Estimates for ideal, clean interfaces

| Crystal | Method | Work of separation [J/m²] |
|---|---|---|
| tetragonal HgCdTe$_2$ (001) [zincblende (100)] deposited on cubic NaBr (100) | ML-r2SCAN+rVV10 | 0.21 |
| monoclinic Nb$_6$C$_5$ (021) deposited on hcp Os (0001) | ML-r2SCAN+rVV10 | 4.02 |